Estimates, from a fitted model

compound | ML-estimated high-frequency dielectric constant
Sn2Bi2Te4Se [R-3m] 35
In2BN3 5.7
Na3Sr2Pb2F15 2.1
Si0.1Ti2.74O4 7.6
V2O4.95Te0.05 5.3
Bi3CdCl2Br9 4.9
NaBe0.75Cd0.25As 7.8
Rb3N 5.0
CuNiPtF6 2.7
Al0.9In0.1N 4.3
EuLu2Cu3Se7 9
SrTl4Se3 11
molybdenum dinitride (MoN2) 15
HgRuBr4 4.9
Cr5AgSe8 11
Hf0.9Gd0.1O1.9 4.4
La3Hf2Se4Cl33 3.5
Li0.2Na0.8PO3 2.3
Cs2InBr5 3.0
Hf3Zn2Ge3O14 3.5
Pb0.68Sb0.32Te 41
Os3I7 7.7
BaAgF3 2.4
Co1.39Al1.61O4 3.5